Estimates, from a fitted model

Columns: ML-estimated lattice parameter [Å]; ML-estimated volume per atom [Å³]; ML-estimated formation enthalpy [eV/atom]; ML-estimated room-temperature thermal conductivity [W/(m K)]; ML-estimated tensile modulus [gigapascals]
ZnMnTe$_3$O$_8$ (P6$_3$mc, No. 186): 8.68 14.77 -1.41 1.22 65
Na$_{1.8}$Al$_{0.98}$Si$_{0.2}$Ga$_{0.014}$ (P4/nmm, No. 129): 7.99 27.4 -0.04 14.8 27.1
Ca$_{3.39}$La$_{0.61}$Bi$_3$ (I-43d, No. 220): 9.83 32.4 -1.00 0.99 57
CeP$_2$Co$_3$ (P6/mmm, No. 191): 5.564 13.75 -0.86 4.43 226
CdBaF$_6$ (R-3m, No. 166): 6.67 14.63 -2.63 1.49 52
Pd3S (Fm-3m): 6.35 14.97 -0.22 6.9 102
Mn$_2$Er$_2$SiO$_7$ (P-42$_1$m, No. 113): 8.05 12.08 -3.19 2.32 164
OsVNdO (P4/nmm, No. 129): 4.280 15.82 -1.48 5.2 161